Estimates from a network trained on simulations for possibly hypothetical materials

In₀.₄₃₇₅Ga₀.₅₆₂₅As₀.₈₁₂₅P₀.₁₈₇₅/Si₀.₆₈₇₅Ge₀.₂₈₁₂₅Sn₀.₀₃₁₂₅ heterojunction (substrate: InP(001)) by ML-HSE06 + spin-orbit coupling (remark: this method failed a lab check) => conduction band step from In₀.₄₃₇₅Ga₀.₅₆₂₅As₀.₈₁₂₅P₀.₁₈₇₅ to Si₀.₆₈₇₅Ge₀.₂₈₁₂₅Sn₀.₀₃₁₂₅ -0.11 eV
SiGe (50% Ge)/SiGe (28.125% Ge) heterojunction (substrate: GaAs(001)) by ML-HSE06 + spin-orbit coupling (remark: this method failed a lab check) => conduction band step from Si₀.₅Ge₀.₅ to Si₀.₇₁₈₇₅Ge₀.₂₈₁₂₅ -0.20 eV
In0.875Ga0.125As0.4375Sb0.5625/CdS0.6875Se0.125Te0.1875 on GaSb(001) by ML-HSE06 + spin-orbit coupling (remark: this method failed a lab check) => conduction band step from In₀.₈₇₅Ga₀.₁₂₅As₀.₄₃₇₅Sb₀.₅₆₂₅ to CdS₀.₆₈₇₅Se₀.₁₂₅Te₀.₁₈₇₅ 0.11 eV
ZnSTe (31.25% Te)/InAlP (31.25% In) heterojunction (substrate: AlAs₀.₈₇₅Sb₀.₁₂₅(110)) by ML-HSE06 + spin-orbit coupling (remark: this method failed a lab check) => conduction band step from ZnS₀.₆₈₇₅Te₀.₃₁₂₅ to In₀.₃₁₂₅Al₀.₆₈₇₅P 0.18 eV
InGaAs (75% In)/In₀.₈₁₂₅Al₀.₁₈₇₅As₀.₄₃₇₅P₀.₅₆₂₅ heterojunction (substrate: GaSb(001)) by ML-HSE06 + spin-orbit coupling (remark: this method failed a lab check) => conduction band step from In₀.₇₅Ga₀.₂₅As to In₀.₈₁₂₅Al₀.₁₈₇₅As₀.₄₃₇₅P₀.₅₆₂₅ 0.49 eV
HgCdS (43.75% Hg)/GaAsSb (68.75% Sb) heterojunction (substrate: InP(001)) by ML-HSE06 + spin-orbit coupling (remark: this method failed a lab check) => conduction band step from Hg₀.₄₃₇₅Cd₀.₅₆₂₅S to GaAs₀.₃₁₂₅Sb₀.₆₈₇₅ 0.86 eV
ZnCdSe (87.5% Zn)/HgZnS (56.25% Hg) heterojunction (substrate: GaAs(001)) by ML-HSE06 + spin-orbit coupling (remark: this method failed a lab check) => conduction band step from Zn₀.₈₇₅Cd₀.₁₂₅Se to Hg₀.₅₆₂₅Zn₀.₄₃₇₅S -1.01 eV
In0.125Al0.625Ga0.25N/In0.25Al0.75N on ZnO(0001) by ML-HSE06 + spin-orbit coupling (remark: this method failed a lab check) => conduction band step from In₀.₁₂₅Al₀.₆₂₅Ga₀.₂₅N to In₀.₂₅Al₀.₇₅N -0.21 eV
AlAs/ZnSe heterojunction (substrate: ZnTe(001)) by ML-HSE06 + spin-orbit coupling (remark: this method failed a lab check) => conduction band step from AlAs to ZnSe -0.19 eV
GaAs/Al0.25Ga0.75As0.25Sb0.75 on GaAs(110) by ML-HSE06 + spin-orbit coupling (remark: this method failed a lab check) => conduction band step from GaAs to Al₀.₂₅Ga₀.₇₅As₀.₂₅Sb₀.₇₅ 0.07 eV
GaAsSb (81.25% Sb)/In₀.₆₂₅Ga₀.₃₇₅As₀.₈₇₅Sb₀.₁₂₅ heterojunction (substrate: In₀.₂₅Al₀.₇₅Sb(001)) by ML-HSE06 + spin-orbit coupling (remark: this method failed a lab check) => conduction band step from GaAs₀.₁₈₇₅Sb₀.₈₁₂₅ to In₀.₆₂₅Ga₀.₃₇₅As₀.₈₇₅Sb₀.₁₂₅ -0.51 eV
AlAs0.125Sb0.875/InAs on InAs(110) by ML-HSE06 + spin-orbit coupling (remark: this method failed a lab check) => conduction band step from AlAs₀.₁₂₅Sb₀.₈₇₅ to InAs -1.35 eV
In₀.₆₈₇₅Ga₀.₃₁₂₅As₀.₇₅P₀.₂₅/In₀.₄₃₇₅Al₀.₅₆₂₅As₀.₈₇₅Sb₀.₁₂₅ heterojunction (substrate: GaSb(001)) by ML-HSE06 + spin-orbit coupling (remark: this method failed a lab check) => conduction band step from In₀.₆₈₇₅Ga₀.₃₁₂₅As₀.₇₅P₀.₂₅ to In₀.₄₃₇₅Al₀.₅₆₂₅As₀.₈₇₅Sb₀.₁₂₅ 0.55 eV
Zn0.6875Mg0.3125S0.1875Se0.8125/In0.25Al0.75As on InP(001) by ML-HSE06 + spin-orbit coupling (remark: this method failed a lab check) => conduction band step from Zn₀.₆₈₇₅Mg₀.₃₁₂₅S₀.₁₈₇₅Se₀.₈₁₂₅ to In₀.₂₅Al₀.₇₅As 0.21 eV
InGaAs (75% In)/InAsP (50% P) heterojunction (substrate: InP(001)) by ML-HSE06 + spin-orbit coupling (remark: this method failed a lab check) => conduction band step from In₀.₇₅Ga₀.₂₅As to InAs₀.₅P₀.₅ 0.19 eV
AlP/InAlAs (43.75% In) heterojunction (substrate: AlAs₀.₁₈₇₅P₀.₈₁₂₅(001)) by ML-HSE06 + spin-orbit coupling (remark: this method failed a lab check) => conduction band step from AlP to In₀.₄₃₇₅Al₀.₅₆₂₅As 0.26 eV
InGaAs (43.75% In)/AlPSb (37.5% Sb) heterojunction (substrate: AlAs₀.₈₁₂₅P₀.₁₈₇₅(001)) by ML-HSE06 + spin-orbit coupling (remark: this method failed a lab check) => conduction band step from In₀.₄₃₇₅Ga₀.₅₆₂₅As to AlP₀.₆₂₅Sb₀.₃₇₅ 0.26 eV
GaSb/In₀.₅Al₀.₅As₀.₇₅Sb₀.₂₅ heterojunction (substrate: GaSb(001)) by ML-HSE06 + spin-orbit coupling (remark: this method failed a lab check) => conduction band step from GaSb to In₀.₅Al₀.₅As₀.₇₅Sb₀.₂₅ -0.24 eV
ZnSTe (6.25% Te)/AlP heterojunction (substrate: AlP(001)) by ML-HSE06 + spin-orbit coupling (remark: this method failed a lab check) => conduction band step from ZnS₀.₉₃₇₅Te₀.₀₆₂₅ to AlP -0.37 eV
InGaAs (6.25% In)/AlAsP (6.25% P) heterojunction (substrate: GaP(001)) by ML-HSE06 + spin-orbit coupling (remark: this method failed a lab check) => conduction band step from In₀.₀₆₂₅Ga₀.₉₃₇₅As to AlAs₀.₉₃₇₅P₀.₀₆₂₅ -0.36 eV
AlAs0.375P0.625/In0.125Al0.0625Ga0.8125As on GaAs(001) by ML-HSE06 + spin-orbit coupling (remark: this method failed a lab check) => conduction band step from AlAs₀.₃₇₅P₀.₆₂₅ to In₀.₁₂₅Al₀.₀₆₂₅Ga₀.₈₁₂₅As 0.10 eV
Al₀.₂₅Ga₀.₇₅As₀.₄₃₇₅P₀.₅₆₂₅/In₀.₅Al₀.₂₅Ga₀.₂₅P heterojunction (substrate: GaAs₀.₅P₀.₅(001)) by ML-HSE06 + spin-orbit coupling (remark: this method failed a lab check) => conduction band step from Al₀.₂₅Ga₀.₇₅As₀.₄₃₇₅P₀.₅₆₂₅ to In₀.₅Al₀.₂₅Ga₀.₂₅P -0.07 eV
GaAsSb (81.25% Sb)/Cd₀.₆₈₇₅Mg₀.₃₁₂₅S₀.₇₅Te₀.₂₅ heterojunction (substrate: Al₀.₉₃₇₅Ga₀.₀₆₂₅Sb(001)) by ML-HSE06 + spin-orbit coupling (remark: this method failed a lab check) => conduction band step from GaAs₀.₁₈₇₅Sb₀.₈₁₂₅ to Cd₀.₆₈₇₅Mg₀.₃₁₂₅S₀.₇₅Te₀.₂₅ 0.03 eV
In₀.₄₃₇₅Al₀.₃₇₅Ga₀.₁₈₇₅As/InAlP (37.5% In) heterojunction (substrate: AlAs₀.₅₆₂₅P₀.₄₃₇₅(001)) by ML-HSE06 + spin-orbit coupling (remark: this method failed a lab check) => conduction band step from In₀.₄₃₇₅Al₀.₃₇₅Ga₀.₁₈₇₅As to In₀.₃₇₅Al₀.₆₂₅P 0.00 eV
In₀.₇₅Al₀.₂₅As₀.₃₇₅P₀.₆₂₅/Zn₀.₁₈₇₅Cd₀.₁₂₅Mg₀.₆₈₇₅Se heterojunction (substrate: GaAs(001)) by ML-HSE06 + spin-orbit coupling (remark: this method failed a lab check) => conduction band step from In₀.₇₅Al₀.₂₅As₀.₃₇₅P₀.₆₂₅ to Zn₀.₁₈₇₅Cd₀.₁₂₅Mg₀.₆₈₇₅Se 0.17 eV
AlGaP (37.5% Al)/GaAsP (6.25% P) heterojunction (substrate: GaP(001)) by ML-HSE06 + spin-orbit coupling (remark: this method failed a lab check) => conduction band step from Al₀.₃₇₅Ga₀.₆₂₅P to GaAs₀.₉₃₇₅P₀.₀₆₂₅ 0.17 eV
InAlP (81.25% In)/AlGaSb (56.25% Al) heterojunction (substrate: GaAs(110)) by ML-HSE06 + spin-orbit coupling (remark: this method failed a lab check) => conduction band step from In₀.₈₁₂₅Al₀.₁₈₇₅P to Al₀.₅₆₂₅Ga₀.₄₃₇₅Sb -0.16 eV
In0.375Al0.625As/GaAs0.5625Sb0.4375 on InP(001) by ML-HSE06 + spin-orbit coupling (remark: this method failed a lab check) => conduction band step from In₀.₃₇₅Al₀.₆₂₅As to GaAs₀.₅₆₂₅Sb₀.₄₃₇₅ -0.25 eV
AlGaSb (25% Al)/ZnSTe (62.5% Te) heterojunction (substrate: Al₀.₁₂₅In₀.₈₇₅Sb(001)) by ML-HSE06 + spin-orbit coupling (remark: this method failed a lab check) => conduction band step from Al₀.₂₅Ga₀.₇₅Sb to ZnS₀.₃₇₅Te₀.₆₂₅ -0.05 eV
In0.5Ga0.5As/Al0.4375Ga0.5625As0.4375Sb0.5625 on In0.75Al0.25As(001) by ML-HSE06 + spin-orbit coupling (remark: this method failed a lab check) => conduction band step from In₀.₅Ga₀.₅As to Al₀.₄₃₇₅Ga₀.₅₆₂₅As₀.₄₃₇₅Sb₀.₅₆₂₅ 0.88 eV
ZnSSe (93.75% Se)/CdSSe (50% Se) heterojunction (substrate: InP(110)) by ML-HSE06 + spin-orbit coupling (remark: this method failed a lab check) => conduction band step from ZnS₀.₀₆₂₅Se₀.₉₃₇₅ to CdS₀.₅Se₀.₅ -0.42 eV
CdSe/AlGaSb (81.25% Al) heterojunction (substrate: InP(001)) by ML-HSE06 + spin-orbit coupling (remark: this method failed a lab check) => conduction band step from CdSe to Al₀.₈₁₂₅Ga₀.₁₈₇₅Sb 1.06 eV